Learned estimates of DFT results for real and hypothetical materials.

With ML-RPBE, we obtain for the (0001) rhombohedral Ti2In2Cd surface (R-3m, no. 166) a DFT-RPBE adsorption energy E_ads of H of 0.14 eV.
Calculations on Sc at the Mg position (ScMg) in monoclinic Mg6SeS5 (C2/m, no. 12) with ML-HSE06 (remark: further charges may be stable) yield a trap level Et − Ev (0/+) of 3.07 eV.
With ML-HSE06, we obtain for Li4Mg2HfPu3N8 (R-3m) an estimated E_gap of 1.19 eV.
With ML-r²SCAN, we obtain for rhombohedral Ca3Mg2Al3Ga2Au6 (R-3m, no. 166) a B0 of 77 GPa.
Calculations on a neutral S vacancy (VS) in monoclinic Zr5Te5S2 (C2/m, no. 12) (S-rich) with ML-r²SCAN+rVV10 yield a formation energy E_f of 4.28 eV.
With ML-r²SCAN+rVV10, we obtain for rhombohedral Al(SCN)3 (R-3m, no. 166) an elastic shear modulus of 12.3 GPa.
Calculations on ZnAl2Sn2As4 (P1) with ML-r²SCAN+rVV10 yield a formation energy per atom of -0.30 eV/atom.
Calculations on Co on Pd's site in Sm2MgPdO6 (P21/c) with an ML model of the study of a defect (r²SCAN, against HSE06's band edges) (remark: further charges may be stable) yield a formation energy of the defect with the Fermi level at mid-gap, under growth conditions that favour it of 0.36 eV.
Calculations on orthorhombic Mn4FeRu (Cmmm, no. 65) with ML-r²SCAN yield a B0 of 118 GPa.
Calculations on amorphous La41Ti34Zr18Sc7 oxide with ML-r²SCAN with HSE06's shift (remark: a learned potential made the glass; this method failed a lab check) yield an estimated Eg (Tauc) of 4.60 eV.
Calculations on tetragonal Lu4O2NH5 (P-42m, no. 111) with ML-G0W0 with spin-orbit coupling yield an estimated E_gap of 3.56 eV.
With ML-RPBE, we obtain for the (111) body-centered cubic Ni surface a DFT-RPBE adsorption energy E_ads of H of -0.38 eV.
With ML-r²SCAN+rVV10 with HSE06 band edges, we obtain for SnO2(100) [P4_2/mnm] covered by NaHoS2(0001) [R-3m] (remark: 4f levels left out) a band offset VBM(NaHoS2) − VBM(SnO2) of 3.20 eV.
Calculations on the (001) orthorhombic ordered Ta0.5Nb1.5PN3 surface (Pmmm, no. 47) with ML-r²SCAN yield an E_surf of 0.90 J/m^2.
Calculations on the (100) cubic Sr2CaMoO6 surface (Fm-3m, no. 225) with an ML model of the study of adsorption in HSE06+D4 (starting from r²SCAN+rVV10's structures) yield a ΔE_O* (HSE06+D4) of 1.74 eV.
With ML-r²SCAN, we obtain for glassy Si30.4Sc8.1O38.8N22.8 (remark: a learned potential made the glass) an estimated bandgap with tail states of 3.14 eV.